Estimates for ideal, clean interfaces

* fluorite-type RaF$_2$(111)/hexagonal ZnS(0001)B: ML-r2SCAN+rVV10 work of separation per unit area 0.9 J m-2
* hexagonal MgB$_2$(0001)/tetragonal Th$_2$N$_2$Te(103): ML-r2SCAN+rVV10 (remark: this method failed a lab check: work of separation) work of separation per unit area 2.4 J m-2
* trigonal CaZn$_2$P$_2$(0001)/trigonal MgBe$_2$N$_2$(0001): ML-r2SCAN+rVV10 work of separation per unit area 0.6 J m-2
* P63/mmc Ti(10-11) on Pnma Pd3B(001): ML-r2SCAN+rVV10 work of separation per unit area 4.3 J m-2
* Pd(001) bonded to LaScO$_3$(010): ML-r2SCAN+rVV10 (remark: this method failed a lab check: a work of adhesion's change between two substrates) interface separation energy 1.5 J m-2
* orthorhombic ZrGe$_2$(001)/hexagonal Sc$_5$Ge$_3$(10-10): ML-r2SCAN+rVV10 work of separation per unit area 2.6 J m-2
* Cmcm NiB(010) on R-3m RbSmSe2(10-14): ML-r2SCAN+rVV10 (remark: this method failed a lab check: work of separation) work of separation per unit area 0.8 J m-2
* P63/mmc Cd(10-10) on Pmmn TaNi3(010): ML-r2SCAN+rVV10 work of separation per unit area 3.1 J m-2
* α-Ga(111)/hexagonal AuSn(0001): ML-r2SCAN+rVV10 work of separation per unit area 2 J m-2
* hexagonal Cd(0001)/orthorhombic Nb$_2$C(100): ML-r2SCAN+rVV10 work of separation per unit area 2.7 J m-2
* C2/m CuAl(11-2) on Cmcm NbB(010): ML-r2SCAN+rVV10 work of separation per unit area 3.8 J m-2
* tetragonal Mo$_2$N(100)/cubic Ca(110): ML-r2SCAN+rVV10 work of separation per unit area 1.7 J m-2
* orthorhombic CrB(010)/inverse perovskite Ti$_3$AlN(100): ML-r2SCAN+rVV10 work of separation per unit area 6.3 J m-2
* C11b TaNi$_2$(001)/monoclinic Ba$_2$Bi$_2$O$_5$(100): ML-r2SCAN+rVV10 (remark: this method failed a lab check: work of separation) work of separation per unit area 1.4 J m-2
* R-3 ZnGeO3(0001) on I4/mmm Sr4P2O(101): ML-r2SCAN+rVV10 work of separation per unit area 2 J m-2
* face-centered cubic Pd(100)/ReO3-type ScF$_3$(100): ML-r2SCAN+rVV10 (remark: this method failed a lab check: work of separation) work of separation per unit area 0.6 J m-2
* Re(0001) bonded to LaOCl(001): ML-r2SCAN+rVV10 (remark: this method failed a lab check: a work of adhesion's change between two substrates) interface separation energy 0.6 J m-2
* cubic VFeSb(110)/cubic KZnF$_3$(110): ML-r2SCAN+rVV10 work of separation per unit area 1.3 J m-2
* tetragonal AlInP$_2$(001) [zincblende (100)]/orthorhombic LaYO$_3$(100): ML-r2SCAN+rVV10 work of separation per unit area 1 J m-2
* Be(0001) bonded to OsB$_2$(110): ML-r2SCAN+rVV10 (remark: this method has passed no lab check, and failed one on pairs that react) interface separation energy 3.9 J m-2
* I4/mmm MoSi2(001) on Fd-3m LaMg2(100): ML-r2SCAN+rVV10 work of separation per unit area 2.9 J m-2
* Mg(0001) bonded to LiGaO$_2$(010): ML-r2SCAN+rVV10 (remark: this method failed a lab check: a work of adhesion's change between two substrates) interface separation energy 1.4 J m-2
* Fd-3m SrPd2(110) on Fd-3m La2Zr2O7(110): ML-r2SCAN+rVV10 (remark: this method failed a lab check: work of separation) work of separation per unit area 1.1 J m-2
* tetragonal CoSn$_2$(101)/face-centered cubic Pb(100): ML-r2SCAN+rVV10 work of separation per unit area 1 J m-2
* Pm-3m HoTl(111) on P6/mmm HfB2(11-20): ML-r2SCAN+rVV10 work of separation per unit area 3.1 J m-2
* Au(111) on TaN-ended Ta2N(11−21) (ε-Fe2N structure): ML-r2SCAN+rVV10 (remark: this method has passed no lab check, and failed one on pairs that react) interface separation energy 3.1 J m-2
* cubic YZn(100)/hexagonal Cr$_2$AlC(0001): ML-r2SCAN+rVV10 work of separation per unit area 3.8 J m-2
* cubic RbCl(100)/cubic HgF$_2$(111): ML-r2SCAN+rVV10 work of separation per unit area 0.5 J m-2
* Pm-3m VTc(100) on Pnma PdGe(011): ML-r2SCAN+rVV10 work of separation per unit area 3.4 J m-2
* hexagonal Ru$_2$B$_3$(10-12)/tetragonal MnPd(110): ML-r2SCAN+rVV10 work of separation per unit area 3.7 J m-2
* face-centered cubic Th(100)/trigonal CaZn$_2$P$_2$(0001): ML-r2SCAN+rVV10 (remark: this method failed a lab check: work of separation) work of separation per unit area 2 J m-2
* L12 Ni$_3$Si(111)/tetragonal CuAl$_2$(110): ML-r2SCAN+rVV10 work of separation per unit area 3.9 J m-2